Estimates, from a fitted model

Ca₂Zr (R3̄m, No. 166) shows an ML-estimated room-temperature resistivity of around 47.0 μΩ cm. CoEu₂Ga₃ shows an ML-estimated room-temperature resistivity of around 220 μΩ cm. Mn₀.₉₉Fe₀.₀₁Si shows an ML-estimated room-temperature resistivity of around 170 μΩ cm.